Within ML-r2SCAN meta-GGA, a (001)-oriented surface of barium iridium germanide BaIr<sub>2</sub>Ge<sub>2</sub> (I4/mmm, no. 139) is found to have an adsorption energy of F by r2SCAN of -2.07 eV.